Learned estimates of DFT results (not first-principles results):

ML-HSEsol run on Cu8In7GaSe8S8 (#5) finished: predicted band gap = 1.05 eV
ML-HSE06 run on ScCoNiAs2 (#119) finished: predicted band gap = 0.00 eV
ML-r2SCAN+rVV10 run on W(110) on TaN-ended TaN(0001) (ε-TaN structure) (remark: this method failed a lab check) finished: work of separation (WoS) = 3.99 J/m^2
ML-r2SCAN+D3 run on amorphous As30Te51Se19 (remark: a learned potential made the glass) finished: form. energy = 0.08 eV atom⁻¹
ML-r2SCAN run on Na2LiTaO4 (#13), (10-1) surface plane finished: surface energy γ = 0.72 J/m^2
ML-r2SCAN run on Ag8Ru8O27 (#21) finished: shear modulus = 66 GPa
ML-HSE06 + spin-orbit coupling run on Si0.6875Ge0.3125/AlAs on GaAs(001) (remark: this method failed a lab check) finished: VBO (first layer − the second layer) = 0.68 eV
ML-r2SCAN+rVV10 run on Pb(111) in contact with orthorhombic perovskite-structured LaScO3(100) (remark: this method failed a lab check) finished: work of separation (WoS) = 0.59 J/m^2
ML-r2SCAN+rVV10 with HSE06 band edges run on P-421m BaSe3(001) on P63mc CdSe(11-20) finished: VBO (film − the substrate) = -0.23 eV
ML-r2SCAN run on Ir2Si/InAlP2(001) finished: specific interface energy γi = 0.73 J/m^2
ML-r2SCAN+rVV10 run on zirconium-silicon-hydrogen glass (37 at.% Zr, 24 at.% Si and 39 at.% H, mass density 2.417 g cm⁻³) (remark: a learned potential made the glass) finished: modulus of elasticity in tension = 139 GPa
ML-r2SCAN+rVV10 run on Sr2CdP2 (#36) finished: direction-averaged phonon thermal conductivity of the isotopically pure crystal at 300 K from the Boltzmann transport equation with r2SCAN = 2.44 W m⁻¹ K⁻¹
an ML model of a dielectric-dependent hybrid + spin-orbit coupling run on KSb0.25Ta0.75O3/KNbO3 interface, coherently strained to (001)-oriented BaHf0.75Ti0.25O3 (remark: this method failed a lab check) finished: CBO (second layer − the first layer) = -0.73 eV
ML-r2SCAN+rVV10 run on Ag2PbTe3 (#164) finished: formation energy = -0.11 eV atom⁻¹
ML-HSE06 run on ScInGeBr6 (P312) finished: predicted band gap = 2.99 eV
ML-r2SCAN+rVV10 run on InAlS2 (P-4m2) finished: K0 = 37.2 GPa
ML-r2SCAN run on Cu6GeWS8 (F-43m), (110) surface finished: valence band maximum below the vacuum level = 5.02 eV
ML-r2SCAN+U and HSE06 run on MnGaTaO6 (#102) finished: clamped-ion dielectric permittivity ε(∞) = 5.56
ML-HSE06 run on Ba7I2F12 (#139) finished: predicted band gap = 5.57 eV
ML-r2SCAN+rVV10 run on bilayer AlPd2S2 (remark: this method failed a lab check) finished: interlayer separation energy = 0.432 J/m^2
ML-r2SCAN run on Cs6AlSi7Ge7Sb10 (#2) finished: direction-averaged phonon thermal conductivity of the isotopically pure crystal at 300 K from the Boltzmann transport equation with r2SCAN = 0.34 W m⁻¹ K⁻¹
ML-r2SCAN run on Na8Y3Al6Pd3Pt4 (#139) finished: intraband plasma frequency = 3.45 eV
an ML model of a dielectric-dependent hybrid + spin-orbit coupling run on Pb0.5Sr0.5HfO3/Ba0.5Sr0.5Hf0.75Ti0.25O3 interface, coherently strained to (001)-oriented SrZr0.5Hf0.5O3 (remark: this method failed a lab check) finished: VBO (first layer − the second layer) = 0.93 eV
ML-r2SCAN run on La2PdAg3Sn4 (#115) finished: predicted band gap = 0.00 eV